Properties predicted by machine learning for possibly hypothetical materials (not calculations).

* Ba3 Bi2 S4 Te2 (space group R-3m), (0001) facet: ML-r2SCAN+rVV10 ionization energy 5.96 eV
* Br3 Cl1 (space group P-1), temperature: 300: ML-r2SCAN+rVV10 mean κ$_{lat}$ at 300 K with no phonon–isotope scattering (r2SCAN phonon BTE) 0.60 W/mK
* Ra6Zn6Sb6SeO2 (space group P2/c): ML-DFT (r2SCAN) m$_{h}$* 0.37 m_0
* Ag2 Al2 S3 Se1 (space group C2): ML-DFT (r2SCAN) static dielectric constant 7.9
* tantalum (110)/orthorhombic perovskite-structured yttrium orthoaluminate (010) interface: ML-r2SCAN+rVV10 with HSE06 band edges barrier height Φ$_{Bn}$ 3.38 eV
* crystalline W$_{3}$MoN$_{4}$ on a-SiO$_{2}$: ML-DFT (r2SCAN) (remark: a learned potential made the glass) unrelaxed W$_{ad}$ 0.67 J/m2
* InGaAs (In fraction 0.875)/indium phosphide heterostructure, strained to Cd$_{0.0625}$Mg$_{0.9375}$Se (110): ML-HSE06+SOC (remark: this method failed a lab check) CBM of InP relative to In$_{0.875}$Ga$_{0.125}$As 0.36 eV
* In1 Na1 Se2 (space group I-42d), (110) facet, from the bulk band edges: ML-hybrid DFT (HSE06) ionization energy 6.08 eV
* Al9 S16 Zn3 (space group R3m): ML-DFT (r2SCAN) G 41.5 GPa
* Sc3PdGa5O14 (space group P321): ML-hybrid DFT (HSE06) optical dielectric constant 4.15
* Ba6 Co2 Pb4 S3 Si3 (space group Cm), Co–Si antisite pair, charge: 0: ML-DFT (r2SCAN) site-exchange energy for two neighboring atoms 1.86 eV
* As1 S1 Sc1 (space group Pnma): ML-DFT (r2SCAN) G 59 GPa
* cubic germanium telluride (111)/molybdenum diselenide (0001) interface: ML-r2SCAN+rVV10 with HSE06 band edges VBM of GeTe relative to MoSe$_{2}$ 0.95 eV
* Cr3B4 (space group P42/nmc): ML-DFT (r2SCAN) intrinsic resistivity at 300 K 38.8 μΩ·cm
* InAsP (P fraction 0.25)/gallium antimonide heterostructure, strained to GaAs (001): ML-HSE06+SOC (remark: this method failed a lab check) CBM of GaSb relative to InAs$_{0.75}$P$_{0.25}$ 0.65 eV
* CoAs3O9 (space group Cc): ML-r2SCAN+U electron effective mass 19.5 m_0
* C$_{2}$H$_{2}$N$_{4}$O$_{12}$ (space group P2$_{1}$): ML-r2SCAN+rVV10 predicted bandgap energy 3.56 eV
* Be1 Ge2 Mg1 P4 (space group I-4), Ir$_{\mathrm{Ge}}$ center: an ML model of the study of a defect (r2SCAN, against HSE06's band edges) (remark: further charges may be stable) energy of formation of the defect with the Fermi energy at the gap centre, in the growth limit that favours it 2.89 eV
* RbWO3 (space group Pm-3m), (211) surface: ML-DFT (r2SCAN) E$_{vac}$ − E$_{F}$ 2.91 eV
* Co–Cu–Zr–P amorphous alloy (46 at.% Co, 26 at.% Cu, 11 at.% Zr and 17 at.% P): ML-DFT (r2SCAN) (remark: a learned potential made the glass; the modulus is about 15% above a fully relaxed glass's) Young modulus 134 GPa
* a-B-Al-O-N (cation ratio B:Al = 80:20, N/(N+O) = 0.6): ML-DFT (r2SCAN) (remark: a learned potential made the glass) static relative permittivity 5.93
* Na2RuCl5 (space group Cmcm), (010) surface, from the bulk band edges: ML-DFT (r2SCAN) ionization energy 5.96 eV
* Cl6 Cs2 K1 La1 (space group Fm-3m): ML-r2SCAN+rVV10 m$_{h}$* 3.5 m_0
* monoclinic molybdenum dioxide (010) on top of barium zinc oxysulfide (010): ML-r2SCAN+rVV10 with HSE06 band edges (remark: this method failed a lab check) barrier height Φ$_{Bn}$ 1.83 eV